Task: estimate the ML-HSE06 result for LaCuScTe3 (P21/m).
Answer: estimated band gap 0.00 eV

Q: What does ML-HSE06 give for RaSnTeO6 (P312, #149)?
A: The estimated band gap is 4.42 eV.

Task: estimate the ML-HSE06 result for NaSr3Gd3Si6O20 (Ama2, #40).
Answer: estimated band gap 6.49 eV

Q: What does ML-HSE06 give for BaAuF6 (P-1, #2)?
A: The estimated band gap is 2.60 eV.

Task: estimate the ML-DD-RSH-CAM with spin-orbit coupling result for Be2PdO3 (P42/mmc, #131).
Answer: estimated band gap 3.54 eV

Q: What does ML-HSE06 give for Ca8Sb5Fe3O23 (Pmm2)?
A: The estimated band gap is 0.46 eV.

Q: What does ML-HSE06 with spin-orbit coupling give for Na4ReO4N (I4, #79)?
A: The estimated band gap is 3.96 eV.

Task: estimate the ML-HSE06 result for CuNi4Ag2Cl8F4 (P-1).
Answer: estimated band gap 2.38 eV

Q: What does ML-HSE06 give for Li3TiF6 (P21/c, #14)?
A: The estimated band gap is 3.36 eV.

Q: What does ML-HSE06 give for Fr3Rb8NaBi4Se16 (P-1, #2)?
A: The estimated band gap is 1.95 eV.

Task: estimate the ML-HSE06 result for Sc4InSe6 (Cmcm, #63).
Answer: estimated band gap 0.00 eV

Q: What does ML-HSE06 with spin-orbit coupling give for Rb2SrUTe4 (P2/m, #10)?
A: The estimated band gap is 1.59 eV.